Estimates, from a fitted model

Columns: ML-estimated hardness [HV]; ML-estimated thermal conductivity k [W/(m K)]; ML-estimated bulk modulus K [GPa]; ML-estimated volume per atom [Å³/atom]; ML-estimated highest phonon frequency ω_max [meV]
Nb0.4Ta0.6O0.927 = 1412, 18.5, 239, 12.40, 69.4
TaVCrB6 = 2681, 39.3, 265, 8.30, 118
Ga2MoO6 = 931, 6.2, 179, 10.74, 112
Ga0.94B0.06 = 343, 33.3, 65, 18.37, 58.3
Ta0.98Rh0.02 = 172, 39.1, 199, 18.04, 22.6
Fe0.9Ni0.1As = 813, 2.67, 126, 13.86, 40.1
BaPrAgS3 = 229, 0.99, 53, 25.2, 33.0
NdCr2 = 357, 5.7, 78, 18.76, 32.8
LuPd2.82Ru0.18 = 373, 31.0, 157, 16.46, 26.2
GdSbO4 = 694, 5.7, 147, 13.14, 93.6
Ge2Zn2Te2S3 = 221, 1.73, 35.9, 24.5, 48.7
Fe3Si4 = 1274, 8.7, 175, 12.17, 57.2
Co1.05Cr0.95FeGe = 684, 5.9, 199, 11.77, 31.3
Ta2V3 = 454, 15.6, 186, 15.57, 40.2
Na5Fe0.24Al2.76F14 = 246, 3.13, 49.9, 12.09, 84.5
Co4Gd5 = 264, 5.2, 55, 22.0, 26.8
Bi1.6Sb0.4Pt = 512, 3.79, 119, 24.7, 20.0
Sr(ScGe)2 = 447, 2.91, 62, 24.1, 31.4
KW3Se3 = 247, 3.72, 37.0, 23.0, 36.6
LiIr5.62Pt0.05 = 385, 75, 286, 13.87, 34.9
GePt3 = 332, 1.50, 229, 14.82, 26.4
Fe2Ni3Ge6S18 = 317, 2.53, 39.3, 19.75, 54.2
Lu2MgSn2I2O13 = 654, 1.67, 93, 13.52, 95.6
RhBiSe = 599, 3.77, 117, 20.7, 27.6
Cr19Fe19Cu9Pd34Pt19 = 348, 19.1, 180, 13.89, 31.1
Fe0.95SePt0.05 = 186, 3.86, 33.8, 18.94, 33.8
hexagonal Ca0.931In0.2Cd1.861Al0.008 (P6_3/mmc, No. 194) = 273, 21.4, 42.9, 25.4, 24.4
KAl4.2525B1.4175 = 653, 23.3, 65, 18.54, 78.4
Zr4AlInC2 = 468, 25.6, 128, 17.56, 69.7
Ta0.61W0.39C = 1622, 30.1, 358, 10.78, 78.8
SrGa2Se = 240, 3.68, 46.4, 24.1, 28.5
hexagonal Al5P3 (P6_3/mcm, No. 193) = 501, 20.2, 76, 18.37, 53.5